Surrogate-model predictions

According to estimated r2SCAN+rVV10, Pnma Pt2Ge3(100) on P-6m2 MoP(10-11) has an interface separation energy of 2.93 J m⁻².
According to estimated r2SCAN+rVV10, P4/mmm CoPt(001) on Fm-3m Al(100) has an interface separation energy of 5.02 J m⁻².
At the estimated r2SCAN+rVV10 level, a film of MoP (10-10) (P-6m2) on FeRh (100) (Pm-3m) shows an interface separation energy of 3.97 J m⁻².
According to estimated r2SCAN+rVV10, a film of Ba3V2O8 (0001) (R-3m) on CaNb2O6 (100) (Pbcn) has an interface separation energy of 1.42 J m⁻².
At the estimated r2SCAN+rVV10 level, P63/mmc Be(0001) on Fm-3m Pt(111) shows an interface separation energy of 5.04 J m⁻².
At the estimated r2SCAN+rVV10 level, a film of MoO2 (100) (P4_2/mnm) on Lu2Si2O7 (110) (C2/m) (remark: this method failed a lab check: work of separation) shows an interface separation energy of 0.95 J m⁻².
According to estimated r2SCAN+rVV10, a film of La (111) (Fm-3m) on FeCo (110) (Pm-3m) has an interface separation energy of 3.36 J m⁻².
At the estimated r2SCAN+rVV10 level, a film of Th (110) (Fm-3m) on CuAl2 (211) (I4/mcm) shows an interface separation energy of 2.62 J m⁻².
At the estimated r2SCAN+rVV10 level, Fm-3m LaSe(100) on P4/mbm YB4(001) shows an interface separation energy of 2.44 J m⁻².
According to estimated r2SCAN+rVV10, I4/m Ba2CaWO6(001) on I-4 ZnIn2Se4(100) has an interface separation energy of 0.42 J m⁻².
At the estimated r2SCAN+rVV10 level, a film of CaAg (010) (Cmcm) on InP (110) (F-43m) (remark: this method failed a lab check: work of separation) shows an interface separation energy of 1.47 J m⁻².
At the estimated r2SCAN+rVV10 level, I41/a BaWO4(001) on P21/m ZrSe3(001) shows an interface separation energy of 0.29 J m⁻².
At the estimated r2SCAN+rVV10 level, a film of PdGa (111) (P2_13) on ZrCl2 (0001) (R3m) (remark: this method failed a lab check: work of separation) shows an interface separation energy of 0.39 J m⁻².
According to estimated r2SCAN+rVV10, a film of Ac (111) (Fm-3m) on Mo3Si (111) (Pm-3n) has an interface separation energy of 3.08 J m⁻².
At the estimated r2SCAN+rVV10 level, a film of Cu (100) (Fm-3m) on TiB2 (10-11) (P6/mmm) shows an interface separation energy of 3.25 J m⁻².
According to estimated r2SCAN+rVV10, a film of Zn (10-10) (P6_3/mmc) on ThNi2 (10-11) (P6/mmm) has an interface separation energy of 2.35 J m⁻².
According to estimated r2SCAN+rVV10, a film of NbN (10-10) (P-6m2) on AgInO2 (01-12) (R-3m) (remark: this method failed a lab check: work of separation) has an interface separation energy of 1.2 J m⁻².
At the estimated r2SCAN+rVV10 level, a film of PtTe2 (0001) (P-3m1) on MnPd (101) (P4/mmm) shows an interface separation energy of 1.55 J m⁻².
At the estimated r2SCAN+rVV10 level, a film of MgSe2 (100) (Pa-3) on LuN (100) (Fm-3m) shows an interface separation energy of 0.67 J m⁻².
At the estimated r2SCAN+rVV10 level, a film of Ta2C (10-10) (P-3m1) on BaS3 (100) (P-42_1m) (remark: this method failed a lab check: work of separation) shows an interface separation energy of 4.53 J m⁻².
According to estimated r2SCAN+rVV10, a film of BaNb4O6 (001) (P4/mmm) on Pt2Si (112) (I4/mmm) has an interface separation energy of 1.52 J m⁻².
At the estimated r2SCAN+rVV10 level, a film of MoN (11-20) (P6_3mc) on RhSi (111) (P2_13) shows an interface separation energy of 3.5 J m⁻².
At the estimated r2SCAN+rVV10 level, a film of CuAu (001) (P4/mmm) on Hf2Si (211) (I4/mcm) shows an interface separation energy of 3.79 J m⁻².
According to estimated r2SCAN+rVV10, a film of Zr5Ge3 (0001) (P6_3/mcm) on Co2AlSi2 (0001) (P-3m1) has an interface separation energy of 3.55 J m⁻².